1. Sr3Ga2S6 (C2/c): ML-r²SCAN+rVV10 C$_{33}$ 76 GPa
2. TiGe$_{3}$N$_{5}$ (No. 160): ML-r²SCAN mean sound velocity v$_{m}$ 4.25 km s⁻¹